Surrogate-model predictions

rock-salt titanium nitride (Fm-3m), vacancy-mediated H diffusion on the Ti sublattice | surrogate r²SCAN | migration barrier: 2.4 eV